These calculated values have been blurred a little, so none is exact

When a Si_Ge substitution paired with a vacant germanium site in quartz-type GeO2 is calculated with approximate HSE06 (remark: Si_Ge–v_Ge(0) has rearranged away from the named sites; the host may rearrange around Si_Ge–v_Ge(0); Si_Ge–v_Ge can rearrange into a lower defect; v_Ge can rearrange into a lower defect), the binding energy evaluated at the host's own trapped hole's level is 0.27 eV. We ran approximate HSE06 on Mg on Hf's site next to interstitial H in o-HfO2 (space group Pca21) and found that its -1/-3 level below the conduction band minimum is 1.36 eV. When a complex of P at a Si site and a Si vacancy in alpha-quartz SiO2 (space group P3221) is calculated with approximate HSE06 (remark: P_Si–v_Si(-1) has rearranged away from the named sites; the host may rearrange around P_Si–v_Si(-1); the host may rearrange around v_Si(-2)), the binding energy of the -1 complex is 3.87 eV. We ran approximate HSE06 on the Bi_Si-Sb_Si complex in diamond cubic Si (space group Fd-3m) and found that its transition level above valence band (+2/+1) is 1.09 eV. When O on the F sublattice paired with a single Ca vacancy at nearest-neighbour distance in CaF2 (space group Fm-3m) is calculated with approximate HSE06 (remark: the host may rearrange around O_F–v_Ca(-1); O_F–v_Ca can rearrange into a lower defect; the host may rearrange around v_Ca(0)), the binding energy, neutral complex from neutral partners is 1.13 eV. When an O vacancy beside Si at a Hf site in HfZrO4 (space group Pc) (an ordered alloy) is calculated with approximate HSE06, the binding energy of the pair in charge state +2 is 1.65 eV. When beryllium at a carbon site next to a P_C substitution in C (space group Fd-3m) is calculated with approximate HSE06, the binding energy (positive if they attract) (Fermi level at the conduction band's bottom) is 1.76 eV. When the nearest-neighbour pair of a single O vacancy and Cl substituting for O in corundum (Al2O3) is calculated with approximate HSE06 (remark: the host may rearrange around Cl_O–v_O(-1)), the transition level for 0/-1 relative to the VBM is 6.72 eV. We ran approximate HSE06 on the nearest-neighbour configuration of a single Zr atom replacing Al and Zr substituting for Al in wurtzite AlN and found that its pair binding energy at total charge -2 is 1.75 eV. When the nearest-neighbour configuration of As occupying one Si site and C substituting for Si in 4H-SiC is calculated with approximate HSE06 (remark: at or just beyond a band edge in HSE06), the ε(+1/-1) measured down from the conduction band edge is 0.6 eV. We ran approximate HSE06 on Si on the La site next to a vacancy on the La site in hexagonal La2O3 (remark: the host may rearrange around Si_La–v_La(+1); Si_La–v_La can rearrange into a lower defect) and found that its (+1/-2) level measured from the valence band maximum is 1.12 eV. We ran approximate HSE06 on the Sn_In-V_O complex in cubic In2O3 and found that its binding energy at E_F = the conduction band's bottom is -0.19 eV. When the Mg_In substitutional defect and the Zn_In substitutional defect side by side in zinc-blende InP is calculated with approximate HSE06, the binding energy for all-neutral constituents is 0.24 eV. When the +1 state of H in interstitial configuration in MgO (rock-salt) is calculated with approximate HSE06, the diffusion barrier (in all three dimensions) is 0.34 eV. We ran approximate HSE06 on N substituting for O paired with a Sc_Zr substitution in monoclinic ZrO2 (space group P21/c) and found that its ε(+1/-2) − E_V is 2.34 eV. When In in place of one Ga atom next to Sn at a Ga site in wurtzite GaN is calculated with approximate HSE06, the binding energy (positive if they attract) (Fermi level at the conduction band's bottom) is -0.17 eV.